Calculated results with some random noise added

When S on O's site next to a vacancy of Hf in monoclinic HfO2 (space group P21/c) is calculated with approximate HSE (remark: S_O–v_Hf can rearrange into a lower defect; v_Hf(-4) may not be converged), the binding energy Eb (positive if bound) for S_O^0 + V_Hf^4- → (S_O-V_Hf)^4- is 1.88 eV. When the C-B pair (C_i–B_Si) in diamond cubic Si (space group #227) is calculated with approximate HSE, the binding energy Eb (positive if bound) for neutral pair from neutral constituents is 2.15 eV. When the H-vacancy pair (H_i–V_Al) in zinc-blende AlAs (space group #216) is calculated with approximate HSE (remark: v_Al–H_i can rearrange into a lower defect), the ε(1−/2−) − Ev is 1.28 eV. We ran approximate r²SCAN on Cu interstitial migration in θ-Al2O3 (space group #12) (singly positive) and found that its Em along [0 1 0] is 0.18 eV. We ran approximate HSE on the Y-Sc pair (Y_Zr–Sc_Hf) in HfZrO4 (space group #7) (an ordered alloy) (remark: the host may rearrange around Sc_Hf–Y_Zr(+2); the host may rearrange around Sc_Hf(+1); the host may rearrange around Y_Zr(+1)) and found that its binding energy Eb (positive if bound) for Sc_Hf^1+ + Y_Zr^1+ → (Sc_Hf-Y_Zr)^2+ is 0.86 eV. We ran approximate HSE on the vacancy-Si pair (V_In–Si_Ga) in InGaZnO4 (space group #10) (an ordered alloy) (remark: Si_Ga–v_In(+1) can rearrange into a lower defect; the host may rearrange around Si_Ga–v_In(+1); Si_Ga–v_In can rearrange into a lower defect) and found that its ε(1+/1−) − Ev is 1 eV. When the Li-Sn pair (Li_i–Sn_Si) in α-quartz SiO2 (space group #154) is calculated with approximate HSE, the binding energy Eb (positive if bound) for Sn_Si^1- + Li_i^1+ → (Sn_Si-Li_i)^0 is 1.62 eV. When the Zn-Hf pair (Zn_Al–Hf_Al) in w-AlN is calculated with approximate HSE, the binding energy Eb (positive if bound) for Hf_Al^0 + Zn_Al^1- → (Hf_Al-Zn_Al)^1- is 0.46 eV. When F on O's site next to a vacancy of O in β-Ga2O3 (space group C2/m) is calculated with approximate HSE, the binding energy Eb (positive if bound) for F_O^1+ + V_O^2+ → (F_O-V_O)^3+ is -0.61 eV. When the Mg-C pair (Mg_In–C_O) in bixbyite In2O3 (space group #206) is calculated with approximate HSE (remark: C_O–Mg_In(+3) has rearranged away from the named sites), the binding energy Eb (positive if bound) for n-type limit, EF = Ec is 1.98 eV. When the F-C pair (F_i–C_N) in wurtzite GaN is calculated with approximate HSE (remark: C_N–F_i can rearrange into a lower defect), the ε(0/2−) − Ev is 1.94 eV. We ran approximate HSE on C on Si's site next to S on C's site in 4H-SiC (space group P63mc) (remark: C_Si–S_C can rearrange into a lower defect) and found that its ε(1+/0) − Ev is 2.49 eV. We ran approximate HSE on Mg on Zn's site next to Sn on Zn's site in wurtzite ZnO (space group P63mc) and found that its binding energy Eb (positive if bound) for p-type limit, EF = Ev is 0 eV. When the vacancy-C pair (V_Ge–C_Ge) in diamond-cubic Ge is calculated with approximate HSE, the binding energy Eb (positive if bound) for C_Ge^0 + V_Ge^1- → (C_Ge-V_Ge)^1- is -0.03 eV. We ran approximate HSE on B on Si's site next to N on O's site in HfSiO4 (space group I41/amd) and found that its binding energy Eb (positive if bound) for B_Si^1- + N_O^0 → (B_Si-N_O)^1- is 0.46 eV. We ran approximate HSE on the Ti-Si pair (Ti_Zr–Si_Zr) in monoclinic ZrO2 (space group #14) (remark: the host may rearrange around Si_Zr–Ti_Zr(+3); the host may rearrange around Ti_Zr(+2)) and found that its binding energy Eb (positive if bound) for Si_Zr^1+ + Ti_Zr^2+ → (Si_Zr-Ti_Zr)^3+ is 0.27 eV. When the vacancy-C pair (V_Si–C_Si) in zinc-blende SiGe (space group #216) (an ordered alloy) is calculated with approximate HSE (remark: C_Si–v_Si(+2) can rearrange into a lower defect; C_Si–v_Si can rearrange into a lower defect; at or just beyond a band edge in HSE06), the ε(2+/1+) − Ev is 0.05 eV. We ran approximate r²SCAN on Mg interstitial migration in anatase TiO2 (space group #141) (doubly positive) and found that its Em (3D) is 0.46 eV. When the Zr-Ca pair (Zr_Y–Ca_Y) in cubic Y2O3 is calculated with approximate HSE, the ε(1−/2−) − Ev is 5.96 eV. When In migration by the interstitial mechanism in SnO (space group P4/nmm) (tetragonal, charge +1) is calculated with approximate r²SCAN, the migration barrier within the (0 0 1) plane is 0.54 eV. We ran approximate HSE on Ar interstitial migration in diamond-cubic C (space group #227) (net charge 0) (remark: At the highest saddle the closed shell isn't the lowest electronic state) and found that its Em (3D) is 2.66 eV. When Ti interstitial migration in zircon-type ZrSiO4 (space group #141) (net charge +4) is calculated with approximate HSE (remark: In r2SCAN a form with the displaced host atom further from the guest, or the host further rearranged, lies up to 0.6 eV below the lowest compact form), the Em along [0 0 1] is 0.73 eV. When the F-F pair (F_O–F_O) in rock-salt MgO is calculated with approximate HSE, the ε(2+/0) − Ev is 5.22 eV. When the O-O pair (O_F–O_F) in alpha-CaF2 is calculated with approximate HSE, the ε(1+/0) − Ev is 4.55 eV. When Si vacancy in beta-Si3N4 (space group P63/m) is calculated with approximate HSE (remark: v_Si can rearrange into a lower defect), the ε(0/1−) − Ev is 1.51 eV. When the O-Ge pair (O_i–Ge_La) in hexagonal La2O3 is calculated with approximate HSE, the binding energy Eb (positive if bound) for Ge_La^1+ + O_i^2- → (Ge_La-O_i)^1- is 0.85 eV.